| compound | space group | theory | remark | result |
|---|---|---|---|---|
| orthorhombic barium pyrophosphate | Amm2 | ML-HSE06, on the structure from r²SCAN | - | high-frequency dielectric constant 2.54 |
| Ag2PtF6 | P42/mnm | ML-r²SCAN | - | E_f -1.45 eV atom⁻¹ |
| Pm-3m VTc(100) on Pnma Sr3SiO(010) | - | ML-r²SCAN+rVV10 | this method failed a lab check | separation work 1.87 J/m² |
| a-Mg-Al-Ge-O (cation ratio Mg:Al:Ge = 45:43:12) | - | an ML model of a learned potential | - | dens. 3.05 g/cm³ |